Estimates, from a fitted model

Columns: ML-estimated compression modulus [GPa]; ML-estimated Debye temperature [K]; ML-estimated hardness [gigapascals]; ML-estimated volume per atom [Å^3]
RbGe8, 51 262 3.88 23.3
CaZn2Si2O7, 101 458 6.3 12.53
BaCaSi, 33.0 245 1.90 32.8
La0.6Ca0.4MnO3, 154 500 10.0 11.38
Nd3Al3BiAsO13, 127 431 7.5 12.77
Ge3In, 62 257 2.12 21.1
AlFe2C (space group P63/mmc), 176 553 7.5 10.57
Ca2.99Mg0.01Fe1.97Al0.03Si3O12, 156 726 13.0 10.95
CoBiAsO, 85 222 4.10 17.71
EuNi4Sb12, 81 248 4.46 23.0
Na3TiF7, 36.0 385 1.96 13.21
MgMnCoNiTi4O12 (space group R-3), 181 597 8.4 10.46
Pb0.1Fe0.9, 120 333 4.49 13.17
BaCsF3, 36.6 220 0.90 23.5
LaNi0.08Ru3.92Sb12 (space group Im-3), 98 271 4.95 23.5
SmIn4Ni, 71 232 2.75 22.0
Co3Pd2, 186 375 2.06 12.70
Gd3Au4Si4, 115 271 4.72 19.10
Mn0.94Mg0.06As0.968 (space group P63/mmc), 40.3 294 3.07 17.31
Cd2Cu5BiSO9, 85 281 3.33 13.39
Mn0.2Fe0.8, 140 439 3.22 12.05
AsLaN3, 129 420 7.8 13.90
Zn3As2S8, 32.9 271 2.42 22.1
SrTe2, 36.4 197 1.71 34.6